1. BaBi₃Pd₅ (#63): ML-DFT (r2SCAN) 450 nm reflectance 47.1 %